Estimates, from a fitted model

The ML-estimated polycrystalline Poisson's ratio of Ni4Sb2.45Sn9.55 is close to 0.30.
The ML-estimated polycrystalline Poisson's ratio of Ni₃MgH₂ is close to 0.38.